ML-r2SCAN shifted to the HSE06 gap predicts that SnHfO4 (P2/c) has a Δn(λ → ∞) of 0.059.
ML-r2SCAN+rVV10 shifted to the HSE06 gap predicts that C28F28CuN14 (P-1) has a Δn(λ → ∞) of 0.271.
ML-r2SCAN shifted to the HSE06 gap with spin–orbit coupling predicts that Na2PbSiSe3S (Cm) has a Δn(λ → ∞) of 0.240.
ML-r2SCAN shifted to the HSE06 gap gives TaCs2H7 (C2/c) a Δn(λ → ∞) of 0.116.
ML-r2SCAN+U shifted to the HSE06 gap gives Co3Ga2Na4Rb2F19 (P21/m) a Δn(λ → ∞) of 0.0091.
ML-r2SCAN+rVV10 shifted to the HSE06 gap predicts that C16H10FNOTe (P-1) has a Δn(λ → ∞) of 0.65.
ML-r2SCAN+U shifted to the HSE06 gap predicts that CrBaSiO5 (C2/c) has a Δn(λ → ∞) of 0.88.
ML-r2SCAN+rVV10 shifted to the HSE06 gap predicts that Bi4MnS7 (C2/m) has a Δn(λ → ∞) of 0.30.